Estimates for ideal, clean interfaces

* Pm-3n Mo3Ge(100) on Fm-3m LaTe(100): ML-r2SCAN+rVV10 work of separation per unit area 1.9 J/m2
* cubic Laves phase MgCu2(110) on top of 1:2 ordered perovskite Ba3MgNb2O9(11-20): ML-r2SCAN+rVV10 (remark: this method failed a lab check: work of separation) work of separation per unit area 1.26 J/m2
* cubic Mo3Ge(100) on top of trigonal MgI2(0001): ML-r2SCAN+rVV10 (remark: this method failed a lab check: work of separation) work of separation per unit area 0.55 J/m2
* Ca(111) deposited on Ta2O5(110): ML-r2SCAN+rVV10 (remark: this method failed a lab check: a work of adhesion's change between two substrates) interface separation energy 2.11 J/m2
* Pb(111) deposited on K-ended KMgF3(001): ML-r2SCAN+rVV10 (remark: this method failed a lab check: a work of adhesion's change between two substrates) interface separation energy 0.23 J/m2
* Sr(111) deposited on GaN(11−20): ML-r2SCAN+rVV10 (remark: this method failed its lab check) interface separation energy 1.7 J/m2
* tetragonal Hf3Ge(110) on top of monoclinic Ni3Sn4(100): ML-r2SCAN+rVV10 work of separation per unit area 3.79 J/m2
* Pm-3m VTc(111) on Fm-3m BaF2(111): ML-r2SCAN+rVV10 (remark: this method failed a lab check: work of separation) work of separation per unit area 1.5 J/m2
* tetragonal Sn(100) on top of hexagonal Zn(0001): ML-r2SCAN+rVV10 work of separation per unit area 0.94 J/m2
* tetragonal Mo5Si3(110) on top of trigonal NiTe2(0001): ML-r2SCAN+rVV10 work of separation per unit area 2.23 J/m2
* t-HfO2(100) on top of chalcopyrite CuBS2(101): ML-r2SCAN+rVV10 work of separation per unit area 1.01 J/m2
* cubic TaN(100) on top of cubic VN(100): ML-r2SCAN+rVV10 work of separation per unit area 1.94 J/m2
* hexagonal Hf(0001) on top of rhombohedral RbHoSe2(10-14): ML-r2SCAN+rVV10 (remark: this method failed a lab check: work of separation) work of separation per unit area 1.37 J/m2
* tetragonal TiGa3(112) on top of cubic Ir(110): ML-r2SCAN+rVV10 work of separation per unit area 4.65 J/m2
* Fm-3m Co2MnSi(111) on Fm-3m Pd(111): ML-r2SCAN+rVV10 work of separation per unit area 4.22 J/m2
* In(101) deposited on Ti-ended PbTiO3(100): ML-r2SCAN+rVV10 (remark: this method failed a lab check: a work of adhesion's change between two substrates) interface separation energy 0.65 J/m2
* hexagonal InGaO3(10-10) on top of rhombohedral NaYS2(0001): ML-r2SCAN+rVV10 work of separation per unit area 0.67 J/m2
* orthorhombic YGe3(001) on top of cubic Mg2Ge(111): ML-r2SCAN+rVV10 (remark: this method failed a lab check: work of separation) work of separation per unit area 1.11 J/m2
* Co(0001) on MgTiO3(10−14) (ilmenite structure): ML-r2SCAN+rVV10 (remark: this method failed a lab check: a work of adhesion's change between two substrates) interface separation energy 1.21 J/m2
* P63/mmc Hf(0001) on Pnma IrGe(011): ML-r2SCAN+rVV10 work of separation per unit area 4.29 J/m2
* B2 PrCd(110) on top of rhombohedral B13C2(01-15): ML-r2SCAN+rVV10 work of separation per unit area 3.07 J/m2
* C49 ZrSi2(010) on top of cubic Fe(110): ML-r2SCAN+rVV10 work of separation per unit area 4.71 J/m2
* cubic Si(100) on top of trigonal Ce2N2Se(01-11): ML-r2SCAN+rVV10 work of separation per unit area 1.89 J/m2
* orthorhombic Ca2Si(100) on top of cubic RuSi(100): ML-r2SCAN+rVV10 work of separation per unit area 2.24 J/m2
* cubic BAs(111)B on top of cubic BeS(111)A: ML-r2SCAN+rVV10 work of separation per unit area 2.72 J/m2
* P63/mmc Ti2AlN(0001) on Pm-3m LuMg(100): ML-r2SCAN+rVV10 work of separation per unit area 3.06 J/m2
* tetragonal Pd4S(110) on top of anti-ThCr2Si2-type Gd2BiO2(101): ML-r2SCAN+rVV10 work of separation per unit area 2.44 J/m2
* cubic V3Si(111) on top of monoclinic LaNbO4(010): ML-r2SCAN+rVV10 (remark: this method failed a lab check: work of separation) work of separation per unit area 1.68 J/m2
* rhombohedral Ni3Se2(01-12) on top of hexagonal BN(0001): ML-r2SCAN+rVV10 (remark: this method failed a lab check: work of separation) work of separation per unit area 0.25 J/m2
* rhombohedral La4Ti3O12(01-12) on top of olivine-type BeAl2O4(100): ML-r2SCAN+rVV10 work of separation per unit area 2.38 J/m2
* I4/mmm TiGa3(112) on R-3m NaInSe2(10-14): ML-r2SCAN+rVV10 (remark: this method failed a lab check: work of separation) work of separation per unit area 0.76 J/m2
* Fm-3m PtSn2(111) on Fd-3m LaRh2(100): ML-r2SCAN+rVV10 work of separation per unit area 2.45 J/m2